## NaTeO2Cl (C2/c)
ML-r2SCAN and HSE06 results
highest polar longitudinal frequency: 770 cm-1

## Sr11Sc2As2P2Se2O6 (I4mm)
ML-r2SCAN+rVV10 and r2SCAN results
highest polar longitudinal frequency: 555 cm-1

## KCd4As3 (P4/mmm)
ML-r2SCAN and r2SCAN+rVV10 results
highest polar longitudinal frequency: 197 cm-1

## Ca5Sc4Ni3Sb2O20 (P-1)
ML-r2SCAN+U and HSE06 results
highest polar longitudinal frequency: 748 cm-1

## Be3Ga7Ag3S15 (Cm)
ML-DFT-r2SCAN results
highest polar longitudinal frequency: 595 cm-1

## MgGa2Te3Se (P1)
ML-r2SCAN+rVV10 and PBEsol+U results
highest polar longitudinal frequency: 295 cm-1

## LaYAs2O8 (Cmme)
ML-r2SCAN+U and HSE06 results
highest polar longitudinal frequency: 951 cm-1

## Li2YCuP2 (P3m1)
ML-DFT-r2SCAN results
highest polar longitudinal frequency: 454 cm-1

## tristrontium aluminate (I4/mmm)
ML-DFT-r2SCAN results
highest polar longitudinal frequency: 772 cm-1

## Ba2SiTe2S2 (P2_1/m)
ML-r2SCAN and r2SCAN+rVV10 results
highest polar longitudinal frequency: 505 cm-1

## InAg6BiSe6 (I-42d)
ML-r2SCAN and r2SCAN+rVV10 results
highest polar longitudinal frequency: 208 cm-1

## Nb3Zn4CdAg2F24 (P2_1/c)
ML-r2SCAN and HSE06 results
highest polar longitudinal frequency: 637 cm-1

## Rb3Sc(BO3)2 (P2_1/c)
ML-DFT-r2SCAN results
highest polar longitudinal frequency: 1377 cm-1

## MoNiO3 (P-1)
ML-r2SCAN+U and PBEsol+U results
highest polar longitudinal frequency: 742 cm-1

## GeMnTeO6 (P4_2nm)
ML-r2SCAN+U and HSE06 results
highest polar longitudinal frequency: 784 cm-1

## Ni6Ir2W3O16 (Pnnm)
ML-r2SCAN+U and HSE06 results
highest polar longitudinal frequency: 853 cm-1

## RbPa4Tl3Cu4Te9Se3 (Cc)
ML-r2SCAN and r2SCAN+rVV10 results
highest polar longitudinal frequency: 208 cm-1

## CaAgF5 (C2/c)
ML-r2SCAN and HSE06 results
highest polar longitudinal frequency: 611 cm-1

## zircon-type dysprosium orthoarsenate
ML-DFT-r2SCAN results
highest polar longitudinal frequency: 942 cm-1

## Ce3Si3AgRhSe11 (C222_1)
ML-r2SCAN+rVV10 and r2SCAN results
highest polar longitudinal frequency: 489 cm-1

## Nd2Cr2O7 (P1)
ML-r2SCAN+U and HSE06 results
highest polar longitudinal frequency: 792 cm-1

## Cs6Cr2Rh2I9Cl9 (P21)
ML-r2SCAN+U+rVV10 and HSE06 results
highest polar longitudinal frequency: 327 cm-1

## Sr3P6O6N8 (P-3)
ML-DFT-r2SCAN results
highest polar longitudinal frequency: 1300 cm-1

## Cs3GdF6 (I4/m)
ML-PBEsol+U results
highest polar longitudinal frequency: 407 cm-1